Machine-learning estimates for materials that may not exist (not simulated directly)

crystal & functional & remark & Young's modulus [GPa] \\
\hline
amorphous ZrAsSbS (atomic ratio Zr:As:Sb:S = 4:20:56:20) & ML-r²SCAN+rVV10 & a learned potential made the glass & 32 \\
amorphous Ge21Se46Te33 & ML-r²SCAN+rVV10 & a learned potential made the glass & 16 \\